| formula | space group | method | phonon-limited resistivity at 300 K [μΩ cm] |
|---|---|---|---|
| NiLuSi$_{2}$ | Cmcm | ML-r2SCAN meta-GGA | 17.4 |
| CsNaGa2Au2 | P63/mmc | ML-r2SCAN meta-GGA | 35.1 |
| Pt$_{5}$Sc$_{4}$Ca | P4/mmm | ML-r2SCAN meta-GGA | 12.2 |
| BiZr$_{2}$ | C2/m | ML-r2SCAN meta-GGA | 75 |
| InMn$_{7}$CN | Pmmn | ML-DFT (PBEsol) | 104 |
| Ti4Mo2C3S3 | C2/c | ML-r2SCAN meta-GGA | 61 |
| Cu$_{2}$Pt$_{5}$Pd$_{5}$ | C2/m | ML-r2SCAN meta-GGA | 16.2 |
| InAgY$_{2}$ | Fm$\bar{3}$m | ML-r2SCAN meta-GGA | 54 |
| MoZr$_{2}$ | Fd$\bar{3}$m | ML-r2SCAN meta-GGA | 102 |
| PtRhZr$_{2}$ | Amm2 | ML-PBEsol+SOC | 31.2 |
| Ni3Sn2Se2 | R-3m | ML-PBEsol+SOC | 38.0 |
| BaCaPd4Si4 | Pmma | ML-r2SCAN meta-GGA | 34.5 |
| Mn$_{3}$P | P6$_{3}$22 | ML-r2SCAN meta-GGA | 93 |
| Sc3Rh4Zn | R-3m | ML-r2SCAN meta-GGA | 7.3 |
| MnFeZn2 | I4/mmm | ML-r2SCAN meta-GGA | 10.1 |
| Sn$_{6}$Ni$_{2}$In$_{2}$Yb$_{2}$Ba$_{3}$ | Cm | ML-r2SCAN meta-GGA | 63 |